# Approximate values from a learned model for known or invented materials (not first-principles results)

ML-r2SCAN with hybrid band edges run on amorphous P2O5/ML MoS2 gate stack (remark: a learned potential made the glass; this method failed a lab check) finished: electron barrier = 2.66 eV
ML-RPBE run on (001)-oriented Pd19Tl5 surface [P4/mmm, no. 123] finished: adsorption energy of H by RPBE = -0.34 eV
ML-r2SCAN+rVV10 run on NpZrS2 [R-3m, no. 166] finished: estimated band gap = 0.00 eV
ML-r2SCAN run on Sc14CuSi12SnPd7 [Pmmn, no. 59] finished: bulk modulus = 116 GPa
ML-r2SCAN+rVV10 run on interface between Sr(001) and rock salt-structured ZrN(001) (remark: this method failed a lab check) finished: work of separation = 0.92 J/m²
ML-r2SCAN+rVV10 run on cubic Ni3Ge(111)/corundum-type Mg4Nb2O9(0001) stack (remark: this method failed a lab check) finished: work of separation = 0.85 J/m²
ML-HSE06 run on NaLi2AlO3 [P2_1/c, no. 14] finished: estimated band gap = 5.87 eV
ML-r2SCAN+rVV10 run on (100)-oriented RhAuSe surface [P2_13, no. 198] finished: ionization potential = 5.08 eV
ML-r2SCAN run on La3Pd4Cd4 [I-43m, no. 217] finished: resistivity at 300 K = 82 μΩ cm
ML-r2SCAN run on LuBeO [P63/mmc], (10-12) surface finished: surface energy = 1.29 J/m²
ML-r2SCAN+rVV10 run on Pca21 ZrO2(110) on Pm-3m Ca3BiN(110), fit 3 (remark: this method failed a lab check) finished: work of separation = 1.51 J/m²
ML-r2SCAN run on Li7Zn5GaFe2Ir [Cm, no. 8] finished: bulk modulus = 60 GPa
ML-r2SCAN with hybrid band edges run on amorphous B0.8Sm0.2O1.5/GaN gate stack (remark: a learned potential made the glass; this method failed a lab check; 4f levels left out) finished: electron barrier = 3.70 eV
ML-r2SCAN run on LuAl3O6 [P63/mcm] finished: mean electron mass = 0.45 electron masses
ML-r2SCAN run on Mn4Be2GePbS8 [I-4, no. 82], temperature: 300 finished: mean lattice thermal conductivity with one isotope of each element at 300 K by the Boltzmann equation in r2SCAN = 1.38 W/(m K)
ML-r2SCAN and r2SCAN+rVV10 run on Ba2SrI6 [P-1, no. 2] finished: electronic permittivity = 3.77